Machine-learning estimates, not calculations

* HfSiS (001) on top of LaRu2 (100): estimated r²SCAN+rVV10 work of separation 1.75 J/m²
* ZrW2 (100) on top of Mg (0001): estimated r²SCAN+rVV10 work of separation 2.85 J/m²
* TlSbTe2 (0001) on top of AgScSe2 (10-10): estimated r²SCAN+rVV10 work of separation 0.35 J/m²
* Pd(111) on MgB-ended MgB2(10−14) (aluminium diboride structure): estimated r²SCAN+rVV10 (remark: this method has passed no lab check, and failed one on pairs that react) work of separation 3.62 J/m²